Estimates, from a fitted model

# ML-estimated thermal conductivity [W/(m K)]; ML-estimated heat of formation [eV/atom]; ML-estimated indentation hardness [GPa]; ML-estimated shear modulus [GPa]
Cu$_7$Ba$_2$P$_6$O$_{24}$ is 2.4, -2.13, 6.3, 38.9
Ba4ErB3O10 is 1.6, -3.22, 5.1, 34.8
CeZn$_{0.24}$Cd$_{0.56}$Sb$_2$ is 1.2, -0.81, 2.76, 29.4
GeSb$_2$Te$_5$ is 0.70, -0.15, 0.81, 17.9
cubic Al$_{0.1}$In$_{0.9}$As [F$\bar{4}$3m] is 7.7, -0.32, 3.92, 29.5
LaO is 43, -3.13, 5.0, 66
YNiSb$_{0.97}$As$_{0.03}$ is 2.5, -0.99, 5.6, 55
Cr$_3$Mg$_2$Li$_2$O$_{12}$ is 3.2, -2.15, 4.50, 30.9
PdNb$_2$S$_6$ is 13, -0.90, 2.94, 25.4
Ga$_2$SrGeSe$_6$ is 0.70, -0.97, 4.19, 19.4
ZrNa2WS6 is 1.3, -1.20, 1.81, 16.3
CeSbS$_2$O is 0.9, -1.90, 2.63, 29.6
Al$_4$CoNb is 13, -0.44, 8.4, 91
Mg$_2$Ge$_{0.57}$Si$_{0.43}$ is 4.0, -0.32, 5.2, 47.4
Ca$_4$MnB$_4$H$_6$C$_2$O$_{18}$ is 2.0, -2.28, 3.58, 34.4
Nb0.8526Ta0.0174B2 [P6/mmm] is 90, -0.73, 25.1, 218